Machine-learning estimates, not calculations

We ran ML-predicted r²SCAN+rVV10 on R-3m Pt3Te4(0001) on P63/mmc Re(10-11) and found that its ideal work of separation is 2.3 J/m^2.

We ran ML-predicted r²SCAN+rVV10 on P63/mmc CuS(0001) on I4/m Nb21S8(110) and found that its ideal work of separation is 4.3 J/m^2.

We ran ML-predicted r²SCAN+rVV10 on Fm-3m Pd(111) deposited on P-31m CdAs2O6(10-10) (remark: this method failed a lab check: work of separation) and found that its ideal work of separation is 1.4 J/m^2.

We ran ML-predicted r²SCAN+rVV10 on F-43m InSb(100) deposited on Fm-3m NaI(100) and found that its ideal work of separation is 0.4 J/m^2.

When Pnma Pd3B(110) deposited on P6_3/mmc Os(10-11) is calculated with ML-predicted r²SCAN+rVV10, the ideal work of separation is 4.6 J/m^2.

When Mo-ended cubic perovskite-type SrMoO3(001) with an Al(111) overlayer is calculated with ML-predicted r²SCAN+rVV10 (remark: this method has passed no lab check, and failed one on pairs that react), the ideal work of separation is 1.8 J/m^2.

We ran ML-predicted r²SCAN+rVV10 on Fm-3m Ag(100) on P21/m In6S7(001) (remark: this method failed a lab check: work of separation) and found that its ideal work of separation is 1 J/m^2.

When Pm-3m HfRu(100) deposited on Fm-3m K2Te(110) is calculated with ML-predicted r²SCAN+rVV10 (remark: this method failed a lab check: work of separation), the ideal work of separation is 1.2 J/m^2.

We ran ML-predicted r²SCAN+rVV10 on Pnnm CuSe2(010) on Fd-3m Bi2Ru2O7(100) and found that its ideal work of separation is 0.7 J/m^2.

When Fddd TiSi2(111) deposited on Fm-3m Ca(110) is calculated with ML-predicted r²SCAN+rVV10, the ideal work of separation is 2.1 J/m^2.

When Pm-3m SrTiO3(110) deposited on Pnma YCrO3(001) is calculated with ML-predicted r²SCAN+rVV10, the ideal work of separation is 3.1 J/m^2.

When P42/mnm Ti2N(110) on Im-3m Nb(110) is calculated with ML-predicted r²SCAN+rVV10, the ideal work of separation is 3.8 J/m^2.

When Pm-3m SmRh(110) deposited on P4/mmm TiAlN2(110) [rock salt (100)] is calculated with ML-predicted r²SCAN+rVV10, the ideal work of separation is 2 J/m^2.

When Ce(111) on CaF2(111) (fluorite structure) is calculated with ML-predicted r²SCAN+rVV10 (remark: this method failed a lab check: a work of adhesion's change between two substrates), the ideal work of separation is 0.7 J/m^2.

When R-3m BaGeF6(10-10) on P2/c InTaO4(010) is calculated with ML-predicted r²SCAN+rVV10, the ideal work of separation is 0.6 J/m^2.

We ran ML-predicted r²SCAN+rVV10 on I4/mcm Hf2Si(211) deposited on Cmcm CrB(010) and found that its ideal work of separation is 4.8 J/m^2.

When Pm-3m LaPb3(111) deposited on R-3m RbSmO2(0001) is calculated with ML-predicted r²SCAN+rVV10 (remark: this method failed a lab check: work of separation), the ideal work of separation is 0.5 J/m^2.

We ran ML-predicted r²SCAN+rVV10 on TaN(110) (rock salt type) with a La(001) overlayer (remark: this method has passed no lab check, and failed one on pairs that react) and found that its ideal work of separation is 3.2 J/m^2.

When I4/mcm Mo5Si3(100) deposited on C2/c LiTa3O8(010) is calculated with ML-predicted r²SCAN+rVV10 (remark: this method failed a lab check: work of separation), the ideal work of separation is 1.7 J/m^2.

When Pnnm CrB4(001) deposited on P6_3/mmc Re(0001) is calculated with ML-predicted r²SCAN+rVV10, the ideal work of separation is 5.5 J/m^2.

We ran ML-predicted r²SCAN+rVV10 on Pm-3m HoRh(111) on Fm-3m Ni(111) and found that its ideal work of separation is 3.4 J/m^2.

We ran ML-predicted r²SCAN+rVV10 on Pm-3m Ti3InN(100) deposited on P-4m2 InGaAs2(100) [zincblende (110)] (remark: this method failed a lab check: work of separation) and found that its ideal work of separation is 2.1 J/m^2.

When P6/mmm YGa2(0001) deposited on P6/mmm TiB2(10-12) is calculated with ML-predicted r²SCAN+rVV10, the ideal work of separation is 3 J/m^2.

We ran ML-predicted r²SCAN+rVV10 on rock salt-type VN(001) with a Li(110) overlayer (remark: this method has passed no lab check, and failed one on pairs that react) and found that its ideal work of separation is 1.9 J/m^2.